amorphous Mo75Hf21Ti4 oxide by ML-r²SCAN+rVV10 (remark: a learned potential made the glass) -> mass density (ρ) 5.28 g/cm3
non-crystalline As$_{24}$Ge$_{16}$Se$_{60}$ by ML-r²SCAN+rVV10 (remark: a learned potential made the glass) -> mass density (ρ) 4.26 g/cm3
non-crystalline Al$_{0.59}$Li$_{0.23}$Ta$_{0.18}$O$_{1.45}$ by ML-r²SCAN+rVV10 (remark: a learned potential made the glass) -> mass density (ρ) 4.32 g/cm3
non-crystalline Si$_{0.63}$B$_{0.24}$Ca$_{0.13}$O$_x$N$_y$ (N/(N+O) = 0.29) by ML-r²SCAN+rVV10 (remark: a learned potential made the glass) -> mass density (ρ) 2.48 g/cm3
a-B$_{19}$Fe$_{59}$W$_7$Zr$_{15}$ by ML-DFT (r2SCAN) (remark: a learned potential made the glass) -> mass density (ρ) 8.18 g/cm3
amorphous Co49Fe17Zr12Ta22 by ML-DFT (r2SCAN) (remark: a learned potential made the glass) -> mass density (ρ) 10.73 g/cm3
non-crystalline La$_{0.48}$Hf$_{0.22}$Si$_{0.16}$Sr$_{0.14}$O$_{1.62}$ by ML-r²SCAN+rVV10 (remark: a learned potential made the glass) -> mass density (ρ) 6.16 g/cm3
non-crystalline Sr$_{0.64}$Hf$_{0.36}$O$_{1.36}$ by ML-r²SCAN+rVV10 (remark: a learned potential made the glass) -> mass density (ρ) 6.07 g/cm3
amorphous Al68W16Nb16 oxide by ML-r²SCAN+rVV10 (remark: a learned potential made the glass) -> mass density (ρ) 4.27 g/cm3
non-crystalline In$_{0.73}$Sn$_{0.19}$Zn$_{0.08}$O$_{1.555}$ by ML-r²SCAN+rVV10 (remark: a learned potential made the glass) -> mass density (ρ) 6.77 g/cm3
amorphous Sc60B20Mo20 by ML-DFT (r2SCAN) (remark: a learned potential made the glass) -> mass density (ρ) 4.22 g/cm3
non-crystalline Zn$_{0.74}$W$_{0.14}$Ge$_{0.12}$O$_{1.4}$ by ML-r²SCAN+rVV10 (remark: a learned potential made the glass) -> mass density (ρ) 5.78 g/cm3
amorphous Si79Al12Zr9 oxynitride with 63% N by ML-r²SCAN+rVV10 (remark: a learned potential made the glass) -> mass density (ρ) 3.17 g/cm3
non-crystalline As$_6$Ge$_{17}$Se$_{40}$Te$_{37}$ by ML-r²SCAN+rVV10 (remark: a learned potential made the glass) -> mass density (ρ) 4.82 g/cm3
non-crystalline Hf$_{0.62}$Si$_{0.3}$Zr$_{0.08}$O$_2$ by ML-r²SCAN+rVV10 (remark: a learned potential made the glass) -> mass density (ρ) 6.91 g/cm3
amorphous Si89La7P4 oxide by ML-r²SCAN+rVV10 (remark: a learned potential made the glass) -> mass density (ρ) 2.53 g/cm3
non-crystalline Zn$_{0.81}$Si$_{0.19}$O$_{1.19}$ by ML-r²SCAN+rVV10 (remark: a learned potential made the glass) -> mass density (ρ) 4.79 g/cm3
amorphous Al35Hf35Zr18Ti12 oxide by ML-r²SCAN+rVV10 (remark: a learned potential made the glass) -> mass density (ρ) 6.22 g/cm3
non-crystalline Se$_9$Si$_{46}$Te$_{45}$ by ML-r²SCAN+rVV10 (remark: a learned potential made the glass) -> mass density (ρ) 3.99 g/cm3
amorphous Ba93Ti7 oxide by ML-r²SCAN+rVV10 (remark: a learned potential made the glass) -> mass density (ρ) 5.42 g/cm3
non-crystalline In$_{0.8}$Ga$_{0.11}$Si$_{0.09}$O$_{1.545}$ by ML-r²SCAN+rVV10 (remark: a learned potential made the glass) -> mass density (ρ) 6.35 g/cm3
non-crystalline Y$_{0.83}$La$_{0.17}$O$_{1.5}$ by ML-r²SCAN+rVV10 (remark: a learned potential made the glass) -> mass density (ρ) 5.28 g/cm3
non-crystalline Hf$_{0.27}$Si$_{0.27}$Y$_{0.24}$Zr$_{0.22}$O$_x$N$_y$ (N/(N+O) = 0.26) by ML-r²SCAN+rVV10 (remark: a learned potential made the glass) -> mass density (ρ) 5.93 g/cm3
non-crystalline Mg$_{0.58}$Si$_{0.42}$O$_{1.42}$ by ML-r²SCAN+rVV10 (remark: a learned potential made the glass) -> mass density (ρ) 2.83 g/cm3